All results below come from a machine-learned surrogate that estimates what the named method would give; none is a calculation or measurement. Some random noise has been added.

ML-HSE06 | a pair of adjacent defects in crystalline InGaZnO4, with Ga and Zn ordered in rows comprising the Cd-on-In substitution and a vacancy left by a missing In atom (remark: all defects neutral) | defect-defect binding energy | -0.2 eV
We consider Ta at a site normally held by Hf paired with the Ru_i defect at nearest-neighbour distance in monoclinic HfO2, for which the ML-HSE06 defect binding energy (pair and separate parts all uncharged, positive means bound) is 1.0 eV.
ML-HSE06 puts the pair binding strength (energy by which the neutral pair lies below its separate neutral constituents) for the first-neighbour pair formed by an interstitial Fe atom and the Be-on-Zr substitution in ZrO2 (P21/c) at about 5.6 eV.
The predicted pair binding energy for Ni at an interstitial site and a single N interstitial side by side in bulk 2H-WS2 (remark: all defects neutral), using ML-HSE06, is 0.5 eV.
Result for the first-neighbour pair formed by the Ru-on-In substitution and substitutional S on the O site in bixbyite In2O3, ML-HSE06 level, pair stabilization energy (energy saved by combining two neutral defects into a neutral complex): 0.66 eV.
For the neutral complex binding energy of the Na_i defect with a single Na interstitial as its nearest neighbour in β-Si3N4, ML-HSE06 yields about 1.3 eV.
Entry for wurtzite ZnO with vanadium substituting for Zn sitting right next to Pt at an interstitial site: ML-HSE06 neutral binding energy (referenced to the two isolated neutral defects, positive if pairing is favoured) = about 1.69 eV.
Based on ML-HSE06, the neutral complex binding energy for a complex of a single Pd interstitial and N on the O sublattice at nearest-neighbour separation in Hf0.5Zr0.5O2 in hafnia's polar orthorhombic form, with Hf and Zr in alternate (001) planes is estimated at about 4.10 eV.
The binding energy (drop in energy from two distant neutral defects to one neutral pair) that ML-HSE06 assigns to the first-neighbour pair formed by one P atom in place of a host Mo atom and an adsorbed O atom in monolayer MoTe2 is about 1.1 eV.
